Estimated by a model fitted to DFT

According to ML-predicted HSE06, the Pt-on-Ge substitution directly beside B occupying one Ge site in zinc-blende SiGe [F-43m] (an ordered alloy) has a fixed-charge binding energy for B_Ge(-1) + Pt_Ge(+1) → B_Ge–Pt_Ge(0) of 0.28 eV.
At the surrogate HSE06 level, a nearest-neighbor pair of substitutional I on the S sublattice and Cl replacing a S atom in zinc-blende ZnS shows a binding energy (positive if they attract) (Fermi level at the valence band's top) of -0.3 eV.